a Li3 Sn1 Zn3(112̄0) slab (space group #160) was studied in an ML model of the study of adsorption in HSE06 (starting from r2SCAN's structures), where its HSE06 adsorption energy of OH equals -1.42 eV.
a Ca1 Te4 Tm2(101) slab (space group #10) was studied in an ML model of the study of adsorption in HSE06+D4 (starting from r2SCAN's structures), where its ΔE_ads of O (HSE06-D4) equals 0.38 eV.